Compound & Method & Remark & Unrelaxed work of separation [J/m²] \\
\hline
amorphous Al2O3 with a Fe3Cr overlayer & ML-r2SCAN & a learned potential made the glass & 2.13 \\
amorphous HfSiO4 with a BaSb overlayer & ML-r2SCAN & a learned potential made the glass & 1.46 \\
amorphous ZrO2 with a Ga3Ru overlayer & ML-r2SCAN & a learned potential made the glass & 0.94 \\
amorphous HfO2 with a Zr3Pt overlayer & ML-r2SCAN & a learned potential made the glass & 3.54 \\
amorphous Al2O3 with a crystalline Hf3NbC4 overlayer & ML-r2SCAN & a learned potential made the glass & 1.36 \\
V3Ru on amorphous Al2O3 & ML-r2SCAN & a learned potential made the glass & 2.69 \\
amorphous HfO2 with a Fe3Ru overlayer & ML-r2SCAN & a learned potential made the glass & 2.20 \\
amorphous SiO2 with a Cu3Mo overlayer & ML-r2SCAN & a learned potential made the glass & 0.50 \\